Neural-network predictions for possibly hypothetical materials:

La$_{16}$MnAlZn$_4$ (C2/m) was studied in ML-r²SCAN, where its reflectance (λ = 633 nm) equals 67.7 %. Ba$_6$CuSn$_6$Hg$_2$Ge$_9$ (Fmmm) was studied in ML-r²SCAN, where its reflectance (λ = 633 nm) equals 52.4 %. Within ML-r²SCAN, La$_4$Hf$_6$Sc$_2$AgGe$_3$ (P4mm) is found to have a reflectance (λ = 633 nm) of 53.4 %. Within ML-r²SCAN, Ni$_2$Pt$_2$GeSi (P4mm) is found to have a reflectance (λ = 633 nm) of 53.2 %. LaLi2 (P6/mmm) was studied in ML-r²SCAN, where its reflectance (λ = 633 nm) equals 71.4 %. Ti$_3$V$_3$Ni$_3$GeB$_9$ (P3m1) was studied in ML-r²SCAN, where its reflectance (λ = 633 nm) equals 53.0 %. SrSc$_2$Mn$_2$Cr (P$\bar{6}$m2) was studied in ML-r²SCAN, where its reflectance (λ = 633 nm) equals 49.8 %. Within ML-r²SCAN, BaMgZn$_5$Si$_{24}$Pd$_5$ (Amm2) is found to have a reflectance (λ = 633 nm) of 49.8 %. Within ML-r2SCAN+rVV10, Sr$_3$Sc$_2$TiCrAs$_7$ (C2/m) is found to have a reflectance (λ = 633 nm) of 38.1 %. Within ML-r²SCAN, Sn$_3$BSe$_2$ (C2/m) is found to have a reflectance (λ = 633 nm) of 49.2 %. Zr2Mo3Ge (P42/mnm) was studied in ML-r²SCAN, where its reflectance (λ = 633 nm) equals 59.4 %. Within ML-r2SCAN+rVV10, Y$_3$InO (Ama2) is found to have a reflectance (λ = 633 nm) of 50.3 %. Within ML-r²SCAN, Au$_5$Tl (Cmmm) is found to have a reflectance (λ = 633 nm) of 75.3 %. HfSr$_5$Pd$_6$ (P312) was studied in ML-r²SCAN, where its reflectance (λ = 633 nm) equals 58.8 %. Zr$_6$ZnTe$_2$ (P4/mmm) was studied in ML-r²SCAN, where its reflectance (λ = 633 nm) equals 54.1 %. Cr$_2$ZrSe (Cmcm) was studied in ML-r²SCAN, where its reflectance (λ = 633 nm) equals 49.5 %. YTi$_7$Al$_8$Ga$_{24}$ (Cmmm) was studied in ML-r²SCAN, where its reflectance (λ = 633 nm) equals 59.2 %. Within ML-r²SCAN, Mn5Au2Zn4 (C2/m) is found to have a reflectance (λ = 633 nm) of 56.9 %. Within ML-r²SCAN, Sc$_3$Cu$_2$Pt$_2$W$_3$Au$_2$ (Pm) is found to have a reflectance (λ = 633 nm) of 54.4 %. Within ML-r²SCAN, Ni$_8$Si$_2$Bi (C2/m) is found to have a reflectance (λ = 633 nm) of 58.2 %. Y$_8$AlIn$_3$Si$_6$ (P2$_1$/m) was studied in ML-r²SCAN, where its reflectance (λ = 633 nm) equals 48.9 %. Ir$_4$PtIn$_5$ (P4/mmm) was studied in ML-r²SCAN, where its reflectance (λ = 633 nm) equals 51.7 %. Sc$_6$Ge$_2$SnTe$_3$ (P4mm) was studied in ML-r²SCAN, where its reflectance (λ = 633 nm) equals 43.2 %. Within ML-r²SCAN, NbPdZn2 (C2/m) is found to have a reflectance (λ = 633 nm) of 57.2 %.